Properties predicted by machine learning for possibly hypothetical materials

Compound; Space group; Method; Intensity reflection coefficient at 650 nm [%]
intermetallic InNiRuMn; No. 157; ML-r2SCAN; 55.7
Nb2PdS5; Cmcm; ML-r2SCAN+rVV10; 37.3
PdIrHf2; P4/mmm; ML-r2SCAN; 63.5
intermetallic MoMn4Ni; No. 216; ML-r2SCAN; 63.0
intermetallic La8CoNi2Os; No. 35; ML-r2SCAN; 57.9
intermetallic Zr2InPd5Pt3; No. 25; ML-r2SCAN; 54.1
intermetallic Y2NiCu10; No. 55; ML-r2SCAN; 65.8
Pd6ZnB2 (palladium zinc boride); No. 71; ML-r2SCAN; 60.9
Cr2La8Te7As4P; No. 166; ML-r2SCAN+rVV10; 31.1
intermetallic Sr5Al10Zn2Ga3; No. 38; ML-r2SCAN; 58.8
intermetallic Mg3Pd12In; No. 123; ML-r2SCAN; 60.3
Cu2Mo2GeSi; No. 187; ML-r2SCAN; 51.5
intermetallic Y2Pt3Al5; No. 36; ML-r2SCAN; 56.1
Pd5TlSe (palladium thallium selenide); No. 123; ML-r2SCAN; 62.4
ScZn16Au13; P1; ML-r2SCAN; 71.4
YHf2N3 (yttrium hafnium nitride); No. 71; ML-r2SCAN; 91.6
intermetallic Ru5Pt10Rh24; No. 10; ML-r2SCAN; 81.2
SnBiTe8Pd11Au2; No. 119; ML-r2SCAN+rVV10; 60.9
intermetallic Sr3La2Cu5; No. 155; ML-r2SCAN+rVV10; 62.4
intermetallic Ta2CuAl2; No. 127; ML-r2SCAN; 52.2
Sr2Rh2As; C2/c; ML-r2SCAN; 50.6
intermetallic Ti6NiPt; No. 200; ML-r2SCAN; 67.4
Sc4SbAsSe2; No. 10; ML-r2SCAN; 31.2
Zr2Fe17; P63/mmc; ML-r2SCAN; 58.1
intermetallic LaNbSn2; No. 141; ML-r2SCAN; 49.5
Sr6Bi2ON; Fm-3m; ML-r2SCAN; 14.2
Ti2Ru9Sb (titanium ruthenium antimonide); No. 123; ML-r2SCAN; 64.6
CaLu2PtB (calcium lutetium platinum boride); No. 123; ML-r2SCAN; 48.4
VGa8Ag4Pd24; P4/mmm; ML-r2SCAN; 64.6
Nb2Ir3; R-3; ML-r2SCAN; 59.7
Ca2Ir4ZnSn3; P-4m2; ML-r2SCAN; 57.7
LaInNbRh2; I-4m2; ML-r2SCAN; 51.5